Task: estimate the ML-r2SCAN result for Be3Co on top of a-HfSiO4 (remark: a learned potential made the glass; this method failed a lab check).
Answer: effective work function 3.95 eV

Q: What does ML-r2SCAN give for Nb3Sb on amorphous ZrO2 (remark: a learned potential made the glass; this method failed a lab check)?
A: The effective work function is 4.05 eV.